Learned estimates of DFT results (not first-principles results)

formula & theory & result \\
\hline
CdZnTe2(100) [zincblende (110)] with a KLaS2(0001) overlayer & ML-r2SCAN+rVV10 with HSE06 band edges & ΔE_v (KLaS2 relative to CdZnTe2) 1.09 eV \\
BaZnO2(10-10) with a PtO2(100) overlayer & ML-r2SCAN+rVV10 with HSE06 band edges & ΔE_v (PtO2 relative to BaZnO2) 0.23 eV \\
ScF3(100) with a tetragonal PbTiO3(100) overlayer & ML-r2SCAN+rVV10 with HSE06 band edges & ΔE_v (PbTiO3 relative to ScF3) 3.68 eV \\
Immm LiC(101) on P4mm BaTiO3(100) & ML-r2SCAN+rVV10 with HSE06 band edges & ΔE_v (LiC relative to BaTiO3) 0.17 eV \\